# Learned estimates of DFT results for possibly hypothetical materials

When Au2Pd3GaZr2(011) surface (space group P1) is calculated with ML-r²SCAN, the E_surf is 1.56 J/m2.